{"compound": "La2Hg3", "space_group": "No. 63", "system": "(010)-oriented surface", "method": "ML-GGA-PBEsol", "surface energy [J/m²]": 0.77}
{"compound": "amorphous Ge18Se73S9", "method": "an ML model of a learned potential", "density [g/cm³]": 3.80}
{"compound": "ZrW2 on Ge(110)", "method": "ML-r²SCAN", "interface energy [J/m²]": 0.14}
{"compound": "orthorhombic SrZnO2(001) on a hexagonal WC(10-10) substrate, lattice match 2", "method": "ML-r²SCAN+rVV10", "remark": "this method failed a lab check", "work of separation [J/m²]": 1.98}